These calculated values have been blurred a little, so none is exact.

The predicted segregation energy E_seg from the bulk for the As-doped a-Ti₀.₅₀Si₀.₅₀/Si contact (sample 15, dopant on Si site 4 in the film, coordination 6 Ti + 2 Si), using approximate r²SCAN (VASP, relaxed), is about -1.25 eV.
For the C-doped a-Ti₀.₅₀Si₀.₅₀/Si contact (sample 7, dopant on Si site 5 in the film, coordination 6 Ti + 2 Si), the segregation energy E_seg from the bulk expected from approximate r²SCAN (VASP, relaxed) is -0.12 eV.
In approximate r²SCAN (VASP, relaxed, spin orbit: False), the segregation energy E_seg from the bulk associated with the tin impurity occupying silicon site 1 in plane 3, surrounded by 4 Si, at an amorphous Hf₀.₅₀Si₀.₅₀ contact on silicon (sample 3) is about -0.1 eV.
With approximate HSE06+SOC, the segregation energy E_seg from the bulk for the As-for-Si substitution in layer 2 of a-Ti₀.₅₀Si₀.₅₀/Si interface sample 7 (site 2, NN: 1 Ti + 4 Si) is -0.8 eV.
We report the approximate HSE06+SOC segregation energy E_seg from the bulk for the arsenic impurity occupying silicon site 1 in plane 2, surrounded by 4 Si, at an amorphous Ti₀.₅₀Si₀.₅₀ contact on silicon (sample 15) as -0.71 eV.
Approximate HSE06+SOC puts the segregation energy E_seg from the bulk for B substituting for Si in plane 5 (site 8, 4 Si neighbors) at the a-Ti₀.₅₀Si₀.₅₀/Si interface, wide sample 1 at about -1.11 eV.
